Sr(N2H4)3(NO3)2 in P-3c1, trigonal; ML-r²SCAN+rVV10 shifted to the HSE06 gap; Abbe number V_d 42.9
SrZnSi2O6 in C2/c, monoclinic; ML-r²SCAN shifted to the HSE06 gap; Abbe number V_d 71
Bi3Zn3Ge2SbO14 in C2; ML-r²SCAN shifted to the HSE06 gap; Abbe number V_d 27.4
ordered Ba1.5Sr1.5BiI1.5Br1.5O3 in R3c, rhombohedral; ML-r²SCAN shifted to the HSE06 gap; Abbe number V_d 19.8
Tl2O2 in P63/mmc, hexagonal; ML-r²SCAN shifted to the HSE06 gap; Abbe number V_d 7.4
SnSF2 in P-1, triclinic; ML-r²SCAN+rVV10 shifted to the HSE06 gap; Abbe number V_d 14.3
H18C14S3N6 in Amm2, orthorhombic; ML-r²SCAN+rVV10 shifted to the HSE06 gap; Abbe number V_d 14.0
MgSrCr4O8 in Cm, monoclinic; ML-r²SCAN+U shifted to the HSE06 gap; Abbe number V_d 30.7